Machine-learning estimates, not calculations

Crystal; Space group; Case; Method; Remark; Result
4H-SiC; -; Si monovacancy paired with a Si-on-C antisite defect; surrogate HSE06 hybrid DFT; -; pair binding energy for Fermi level at the valence band maximum (isolated defects minus complex) 3.55 eV
CaF2; Fm-3m; interstitial N next to interstitial N; ML-HSE06 hybrid DFT; shallow levels aren't counted; E(+/0) - E_VBM 3.66 eV